1. Al2InB7As2O20 in P-1, no. 2, B/In site exchange, charge: 0: ML-r²SCAN site-exchange energy for two neighboring atoms 3.53 eV